Neural-network predictions for possibly hypothetical materials (not simulated directly).

Crystal; Functional; Remark; Result
Ga₀.₇₅In₀.₂₅Sb/Cd₀.₅Zn₀.₅Se heterostructure, (001) orientation, at the in-plane lattice constant of GaSb; ML-HSE06 + spin-orbit coupling; this method failed a lab check; conduction band lineup (Zn₀.₅Cd₀.₅Se measured from In₀.₂₅Ga₀.₇₅Sb) -0.3 eV
In₀.₆₂₅Ga₀.₃₇₅As₀.₆₈₇₅P₀.₃₁₂₅/Hg₀.₆₂₅Zn₀.₃₇₅S₀.₁₈₇₅Se₀.₆₂₅Te₀.₁₈₇₅ heterostructure, (001) orientation, at the in-plane lattice constant of InP; ML-HSE06 + spin-orbit coupling; this method failed a lab check; conduction band lineup (Hg₀.₆₂₅Zn₀.₃₇₅S₀.₁₈₇₅Se₀.₆₂₅Te₀.₁₈₇₅ measured from In₀.₆₂₅Ga₀.₃₇₅As₀.₆₈₇₅P₀.₃₁₂₅) -0.5 eV